A fitted model's guesses for possibly hypothetical materials.

Sr2Al5FePd2 (Pmm2)
functional: ML-r2SCAN meta-GGA
maximum Drude plasma frequency: 3.3 eV

tetragonal Si8TeIr4O3 (P-4, tetragonal)
functional: ML-r2SCAN meta-GGA
maximum Drude plasma frequency: 2.9 eV

triclinic Ca3HfMn4Ga9Sn3 (P-1, triclinic)
functional: ML-r2SCAN meta-GGA
maximum Drude plasma frequency: 2.8 eV

orthorhombic Pt5Ce (Cmmm, orthorhombic)
functional: ML-r2SCAN meta-GGA
maximum Drude plasma frequency: 4.2 eV

orthorhombic ScCo2Pt (Pmmn, orthorhombic)
functional: ML-r2SCAN meta-GGA
maximum Drude plasma frequency: 3.9 eV

Ca3Ni11 (Immm)
functional: ML-r2SCAN meta-GGA
maximum Drude plasma frequency: 3.6 eV

triclinic CaLaFe2Ge4 (P1, triclinic)
functional: ML-r2SCAN meta-GGA
maximum Drude plasma frequency: 1.9 eV

Hf4Ti8Cu3Rh3 (P-42m)
functional: ML-r2SCAN meta-GGA
maximum Drude plasma frequency: 2.6 eV

tetragonal Y8Rh (I4/mmm, tetragonal)
functional: ML-r2SCAN meta-GGA
maximum Drude plasma frequency: 2.3 eV

Rh2GaSb (P21/m)
functional: ML-r2SCAN meta-GGA
maximum Drude plasma frequency: 6.1 eV

tetragonal Hf2ScCr15Si2Ge3 (P4/mbm, tetragonal)
functional: ML-r2SCAN meta-GGA
maximum Drude plasma frequency: 2.7 eV

ScTiCu4Al2 (P4/mmm)
functional: ML-r2SCAN meta-GGA
maximum Drude plasma frequency: 4.4 eV